Output of a DFT surrogate:

junction between Al0.625Ga0.375N and In0.25Ga0.75N, pseudomorphic on AlN(0001) / ML-HSE06 + spin-orbit coupling (remark: this method failed a lab check) / conduction band offset of In0.25Ga0.75N with respect to Al0.625Ga0.375N: -1.48 eV
Au6Fe6Hf (P6/mmm, no. 191) / ML-r²SCAN (remark: without LO-TO splitting) / highest-frequency Γ mode without LO–TO splitting: 259 cm^-1
C3H12Cs2N6O7S (C2/c, no. 15) / ML-r2SCAN+rVV10 / effective mass of electrons: 0.78 mₑ
Co2VIn (Fm-3m), (001) surface / ML-r²SCAN / surface energy σ: 2.06 J/m2
BiSbO2Se (I4mm, no. 107) / ML-r2SCAN+rVV10 / predicted energy gap: 0.84 eV
InP (110) covered by WN / ML-r²SCAN / interfacial energy per unit area (γ_int): -0.96 J/m2
tetragonal Ni2BaP4 (100) / ML-r²SCAN / surface energy σ: 0.69 J/m2
Zn2AgMg3Sc2 (P2_1/m, no. 11) / ML-r²SCAN / plasma frequency ω_p: 3.54 eV
1L GeSe contacted by Cd (0001) / ML-r2SCAN+rVV10 / work per unit area to rigidly separate the interface: 0.55 J/m2
Ir3Ge (100) (P4_2/n, no. 86) / ML-RPBE / H adsorption energy (RPBE): -0.40 eV
Sr4As2O (001) on Cu2S (102) / ML-r2SCAN+rVV10 (remark: this method failed a lab check) / work of separation W_sep: 1.12 J/m2
Co4In (Cmcm), (011) surface / ML-r²SCAN / WF: 4.37 eV
junction between β-AlGaO3 and β-In0.25Ga1.75O3, pseudomorphic on β-Al0.25Ga1.75O3(001) / an ML model of a dielectric-dependent hybrid + spin-orbit coupling (remark: this method failed a lab check) / valence band offset of β-AlGaO3 with respect to β-In0.25Ga1.75O3: -0.13 eV
YAgBaSe2S (Cmcm, no. 63) / ML-r²SCAN (remark: without LO-TO splitting) / highest-frequency Γ mode without LO–TO splitting: 251 cm^-1
a-As39Te34Ga15Se12 / an ML model of a learned potential / density: 5.03 g cm⁻³
Mg2Ge (Fm-3m, no. 225) / ML-r2SCAN+rVV10 / mean κ_lat at 300 K with no phonon–isotope scattering (r2SCAN phonon BTE): 11.7 W/mK
AlLaOs6 (R-3m, no. 166) / ML-r²SCAN / G-modulus: 59 GPa
MnFeAs2 (P-3m1) / ML-r²SCAN / plasma frequency ω_p: 4.35 eV
Sc2Ce3O9 (10-10) (P6_3/m, no. 176), from the bulk band edges / ML-r²SCAN / ionization potential: 6.29 eV
Sc3LuN4 (Cmmm, no. 65) / ML-r²SCAN / E_f: -2.15 eV/atom
wurtz-stannite MgCu2SiSe4 (010) / ML-r2SCAN+rVV10 / ionization potential: 5.15 eV
In5AgSe4S4 (P-42m, no. 111) / ML-r2SCAN+rVV10 (remark: without LO-TO splitting) / highest-frequency Γ mode without LO–TO splitting: 323 cm^-1
Ge2BSb2Mo4 (110) (I4mm, no. 107) / ML-RPBE / O adsorption energy (RPBE): -0.27 eV
a-Si0.57Sr0.43O0.48N0.72 / ML-r2SCAN+rVV10 (remark: a learned potential made the glass) / density: 3.73 g cm⁻³